# Surrogate-model predictions (not first-principles results)

Fe9HfRh15W [C2, no. 5] by ML-DFT-r2SCAN => interband ε2 at 0.75 eV 62
Cu4GaSi [Cmcm, no. 63] by ML-DFT-r2SCAN => interband ε2 at 0.75 eV 56
Nd3Ta6Ti2IrW [P-3m1] by ML-DFT-r2SCAN => interband ε2 at 0.75 eV 60
In3La2Rh4Sb [P-4m2, no. 115] by ML-DFT-r2SCAN => interband ε2 at 0.75 eV 47.6
MgNi2Y [P4/mmm, no. 123] by ML-DFT-r2SCAN => interband ε2 at 0.75 eV 32.7
La8YHfCoSi [P2/m] by ML-DFT-r2SCAN => interband ε2 at 0.75 eV 57
Au4BiInSb2 [I4/mmm, no. 139] by ML-DFT-r2SCAN => interband ε2 at 0.75 eV 53
Li2NiS4 [Fd-3m, no. 227] by ML-DFT-r2SCAN => interband ε2 at 0.75 eV 27.0